Estimated by a model fitted to DFT

Formula; Symmetry; Case; Functional; Remark; Result
monoclinic HfO2; -; missing hafnium atom paired with lutetium substituting for hafnium; ML-DFT-HSE06; shallow levels aren't counted; (-1/0) CTL below the CBM 4.59 eV
alpha-Al2O3; R-3c; zinc substituting for aluminum paired with beryllium substituting for aluminum; estimated DFT-HSE06; shallow levels aren't counted; (+1/+2) CTL below the CBM 7.92 eV